Properties predicted by machine learning (not calculations).

SrAg4Sn [C2/m]
functional: ML-r²SCAN
absorptance averaged over the solar spectrum in the opaque limit: 32.5 %

Ca2Mg8NbNi2Ag10 [Cmmm, #65]
functional: ML-r²SCAN
absorptance averaged over the solar spectrum in the opaque limit: 26.8 %

YAu4 [Imma]
functional: ML-r²SCAN
absorptance averaged over the solar spectrum in the opaque limit: 35.8 %

Ba2ZnPt2Sn3 [Cm, #8]
functional: ML-r²SCAN
absorptance averaged over the solar spectrum in the opaque limit: 47.3 %

Pa2Y2PtSi3 [Amm2, #38]
functional: ML-r²SCAN
absorptance averaged over the solar spectrum in the opaque limit: 47.5 %

Ni2GaAl2 [I4mm, #107]
functional: ML-r²SCAN
absorptance averaged over the solar spectrum in the opaque limit: 44.9 %

SrZrTa2Ga5Co2 [C2, #5]
functional: ML-r²SCAN
absorptance averaged over the solar spectrum in the opaque limit: 46.2 %

ScHfMo4 [F-43m, #216]
functional: ML-r²SCAN
absorptance averaged over the solar spectrum in the opaque limit: 34.6 %

LaBAu [C2/m, #12]
functional: ML-r²SCAN
absorptance averaged over the solar spectrum in the opaque limit: 45.7 %

Ga4Bi2Pt7Au [Aem2]
functional: ML-r²SCAN
absorptance averaged over the solar spectrum in the opaque limit: 37.1 %

InRhP3 [C2/m, #12]
functional: ML-r²SCAN
absorptance averaged over the solar spectrum in the opaque limit: 55.6 %

Sc2ZrGa [Imm2]
functional: ML-r²SCAN
absorptance averaged over the solar spectrum in the opaque limit: 43.7 %

AuBi2 [Pnnm]
functional: ML-r2SCAN+rVV10
absorptance averaged over the solar spectrum in the opaque limit: 30.6 %

Co2CuGe2 [Pnma]
functional: ML-r²SCAN
absorptance averaged over the solar spectrum in the opaque limit: 47.9 %

Mg3AcRh4 [R-3m, #166]
functional: ML-r²SCAN
absorptance averaged over the solar spectrum in the opaque limit: 39.3 %

CaLaCuSi3 [Fmmm]
functional: ML-r²SCAN
absorptance averaged over the solar spectrum in the opaque limit: 54.7 %